Surrogate-model predictions for real and hypothetical materials

When Pd3AsSb2 (space group Cmc2_1) is calculated with ML-r²SCAN, the crystal binding energy relative to isolated atoms is 3.7 eV/atom. When MgSc2Ti3B12 (space group Imm2) is calculated with ML-r²SCAN, the free-carrier plasma energy without interband screening is 3.6 eV. When a film of hexagonal LiPd(0001) on cubic SrO(100) is calculated with ML-r²SCAN+rVV10, the minimum distance across the interface d_min is 2.0 Å. We ran ML-r²SCAN on Ce7Rh3 (space group P6_3mc) and found that its P-wave velocity VP is 3.0 km s⁻¹.